Properties predicted by machine learning for materials that may not exist (not simulated directly).

Be₅Ga₂₀Fe₅Si₆Mo₃ [#139] by ML-r2SCAN → lead of parallel spins over the best other order -28 meV per magnetic atom
Zn(0001)/ZrC(001) (rock salt type) stack by ML-r2SCAN+rVV10 (remark: this method failed a lab check) → contact angle 0 degrees
Pd₃PtAu₁₂ [#123] by ML-r2SCAN → wavelength (dip in reflectance) 499 nm
amorphous Mo93Ge7 oxynitride with 37% N by ML-r2SCAN with HSE06's shift (remark: a learned potential made the glass; this method failed a lab check) → refractive index at 633 nm 2.415